Q: What does ML-r2SCAN+rVV10 give for a gadolinium gallium garnet (110)/cubic lanthanum (110) stack, coincidence cell 4 (remark: this method failed a lab check)?
A: The work of separation per unit area is 3.4 J/m².

Q: What does ML-HSE give for the Ba<sub>2</sub>GeO<sub>3</sub> (122) surface (P2<sub>1</sub>/m, No. 11) (from the bulk band edges)?
A: The ionization potential is 3.6 eV.

Task: estimate the ML-r²SCAN result for Ca<sub>2</sub>SiO<sub>4</sub> (R-3, No. 148).
Answer: effective hole mass 9 mₑ

Q: What does ML-r²SCAN give for Mn<sub>6</sub>CoIn (P4/mmm, No. 123)?
A: The bulk modulus K is 92 GPa.

Task: estimate the ML-HSE result for the Ba<sub>3</sub>LaInW<sub>2</sub>O<sub>12</sub> (11-20) surface (R3m, No. 160) (from the bulk band edges).
Answer: ionization potential 7.2 eV

Q: What does ML-r²SCAN give for Ba<sub>31</sub>Cu<sub>35</sub>Ag<sub>7</sub>P<sub>3</sub>Ru (Cm, No. 8)?
A: The modulus of rigidity (G) is 13 GPa.

Q: What does ML-r2SCAN+rVV10 give for the interface between palladium (111) and N-terminated antiperovskite-structured Ti<sub>3</sub>AlN (111) (remark: this method failed a lab check)?
A: The interface separation energy is 4.2 J/m².

Task: estimate the ML-HSE result for substitutional oxygen on the phosphorus site (O<sub>P</sub>) in Li<sub>5</sub>SiP<sub>3</sub> (Cc, No. 9) (remark: further charges may be stable).
Answer: charge-state transition level (1+/0) referenced to the VBM 1.5 eV